Properties predicted by machine learning (not first-principles results).

ML-DFT (r2SCAN) gives AgAuSn3 (C2/c) an enthalpy of formation of 0.04 eV atom⁻¹.

ML-HSE06 + spin-orbit coupling gives GaAs/In0.125Ga0.875P on In0.019Ga0.981As(110) (remark: this method failed a lab check) a valence band lineup (first layer measured from the second layer) of 0.35 eV.

an ML model of a dielectric-dependent hybrid + spin-orbit coupling gives SrHf0.75Ti0.25O3/Ba0.5Sr0.5HfO3 on NdScO3(001) (remark: this method failed a lab check) a valence band lineup (first layer measured from the second layer) of 0.20 eV.

ML-r2SCAN+D3 gives a-Ge0.3Ga0.24S0.24Sb0.22 (remark: a learned potential made the glass) a formation energy of -0.20 eV atom⁻¹.

ML-DFT (r2SCAN) predicts that amorphous Si69Al26Sc5 oxynitride with 35% N (remark: a learned potential made the glass) has a formation energy of -2.26 eV atom⁻¹.

ML-r2SCAN with hybrid band edges gives a-Si0.9Hg0.1O1.38N0.35/GaN (remark: a learned potential made the glass; this method failed a lab check) a conduction-band offset ΔEc (insulator minus the semiconductor) of 2.44 eV.

ML-hybrid DFT (HSE06) gives Sb3AsP2Au3 (P1) an estimated E_gap of 0.00 eV.

ML-r2SCAN+rVV10 predicts that a-Zn0.73Ga0.19Al0.08Ox (remark: a learned potential made the glass) has a density of 5.20 g cm⁻³.

ML-r2SCAN+rVV10 gives amorphous Si52Ge16Se32 (remark: a learned potential made the glass) an elastic modulus (E) of 58 GPa.

ML-DFT (r2SCAN) predicts that the barium rhodium arsenide Ba3RhAs2 (Pnma) has a shear modulus μ of 17.5 GPa.

ML-hybrid DFT (HSE06) gives LaBa2Sb3Te8 (P2_1/m) an estimated E_gap of 0.90 eV.

ML-DFT (r2SCAN) predicts that CaNiRuGe2 (R32) has a shear modulus μ of 52 GPa.